Surrogate-model predictions

- ZrO2 (P42/nmc), Cl migration by the vacancy mechanism, tetragonal, on O's site, paired with a vacancy of O, charge +3: estimated HSE06 hybrid DFT migration barrier 1.26 eV